ML estimates for known or invented materials.

ML-r2SCAN+rVV10 gives a neutral v_As center in Sr5Ge5As2 [No. 12] (As-rich) a defect formation enthalpy ΔH_f of 1.88 eV.
ML-r2SCAN with HSE06 band edges gives a Si_La center in Zn3LaP3 [No. 62] (remark: further charges may be stable) a charge-state transition level (+1/0) referenced to the VBM of 0.52 eV.
ML-HSE06 + SOC predicts that AlAs0.0625Sb0.9375/In0.5Ga0.5Sb on AlAs0.3125Sb0.6875(001) (remark: this method failed a lab check) has a conduction-band edge of the second layer above that of the first layer of -0.38 eV.
ML-r2SCAN gives amorphous SiO2/HfO2 with an oxide layer of 75% Mg and 25% Be (remark: a learned potential made the glass; this method failed a lab check; the HfO2 is largely crystalline) a ΔV_T of -0.259 V.